Estimates for ideal, clean interfaces

ML-r2SCAN+rVV10 predicts that Pm-3m Sc3InN(100) on Fm-3m ZrC(100) has a work of separation (WoS) of 2.3 J/m^2.